| Crystal | Space group | System | Method | Energy to exchange two nearby atoms [eV] |
|---|---|---|---|---|
| Hf3CeO8 | I-42m, no. 121 | one cerium and one hafnium atom with their lattice sites swapped, charge: 0 | ML-r2SCAN | 0.08 |